Learned estimates of DFT results for real and hypothetical materials (not calculations)

[ML-r2SCAN meta-GGA] CdScTlS4 (space group Pnma) (remark: without LO-TO splitting): maximum zone-center phonon frequency (no LO-TO splitting) = 356 cm⁻¹
[ML-r2SCAN+rVV10] WTeSe (space group P63mc): electron band mass = 0.51 m0